Q: What does ML-r²SCAN give for orthorhombic Hf$_{8}$Ga$_{24}$Co$_{11}$Pd$_{8}$ (Cmmm, orthorhombic)?
A: The permittivity at 633 nm (ε1) is 2.4.

Task: estimate the ML-r²SCAN result for Mn6RuCu (P4/mmm).
Answer: permittivity at 633 nm (ε1) 3.2

Q: What does ML-r²SCAN give for monoclinic Nb$_{5}$W$_{5}$Mo$_{2}$ (C2/m, monoclinic)?
A: The permittivity at 633 nm (ε1) is -3.6.

Q: What does ML-r²SCAN give for cubic ordered Ta$_{0.5}$Nb$_{0.5}$W (Fm-3m, cubic)?
A: The permittivity at 633 nm (ε1) is -3.1.

Task: estimate the ML-r²SCAN result for tetragonal Hf$_{3}$TiSn$_{3}$W (I4/mmm, tetragonal).
Answer: permittivity at 633 nm (ε1) 4.8

Task: estimate the ML-r²SCAN result for tetragonal Ti$_{6}$ZnFe$_{3}$P$_{6}$Rh$_{7}$ (P4$_{2}$/nnm, tetragonal).
Answer: permittivity at 633 nm (ε1) 5.4

Q: What does ML-r²SCAN give for tetragonal CaY$_{4}$Mg (P4/mmm, tetragonal)?
A: The permittivity at 633 nm (ε1) is -3.3.

Task: estimate the ML-r²SCAN result for orthorhombic Pd$_{5}$Al$_{2}$ (Pnma, orthorhombic).
Answer: permittivity at 633 nm (ε1) -7.8

Task: estimate the ML-r²SCAN result for monoclinic SrCo$_{4}$As$_{12}$ (C2/m, monoclinic).
Answer: permittivity at 633 nm (ε1) 21.8

Q: What does ML-r²SCAN+rVV10 give for La9Sb3As4C15 (Cmmm)?
A: The permittivity at 633 nm (ε1) is 3.9.

Q: What does ML-r²SCAN give for tetragonal SrRuAuP (P4/nmm, tetragonal)?
A: The permittivity at 633 nm (ε1) is 0.0.

Task: estimate the ML-r²SCAN result for hexagonal Pd$_{2}$Zn$_{3}$ (P6$_{3}$/mmc, hexagonal).
Answer: permittivity at 633 nm (ε1) -11.3